These calculated values have been blurred a little, so none is exact

Calculations on Y occupying one Hf site paired with Ta occupying one Hf site at nearest-neighbour distance in HfO2 (Pca21) with approximate HSE06 (remark: some electrons of Ta_Hf–Y_Hf(-4) may be the host's own; some electrons of Ta_Hf–Y_Hf(-5) may be the host's own; Ta_Hf–Y_Hf(-5) may not be converged) yield a transition level below conduction band (-4/-5) of 0.38 eV.
With approximate HSE06, we obtain for F on O's site next to a vacancy of O in orthorhombic Si2N2O (remark: at or just beyond a band edge in HSE06) a CBM-referenced depth of ε(-2/-3) of 0.16 eV.
Calculations on an Y_Sn substitution beside fluorine replacing an oxygen atom in litharge-type SnO with approximate HSE06 (remark: F_O–Y_Sn(+2) has rearranged away from the named sites; F_O–Y_Sn(0) has rearranged away from the named sites) yield a +2/0 thermodynamic level below the CBM of 0.37 eV.